# Values estimated by a neural network for materials that may not exist

We ran ML-r2SCAN on the Ni_Sr–Sr_Ni double antisite in Sr₄Ni₂Ir (space group #164) (charge: 0) and found that its antisite pair formation energy (nearby sites) is 3.04 eV. When the Mg_Ag–Ag_Mg double antisite in Mg₅Ag₂Sb₄ (space group #121) (charge: 0) is calculated with ML-r2SCAN, the antisite pair formation energy (nearby sites) is 0.36 eV. We ran ML-r2SCAN on the Co_Sc–Sc_Co double antisite in Sc₂Co₂₁Ni₄Ge₂B₆ (space group #36) (charge: 0) and found that its antisite pair formation energy (nearby sites) is 1.10 eV. When the Ga_Ti–Ti_Ga double antisite in Sc₂TiGaC (space group #123) (charge: 0) is calculated with ML-r2SCAN, the antisite pair formation energy (nearby sites) is 3.71 eV.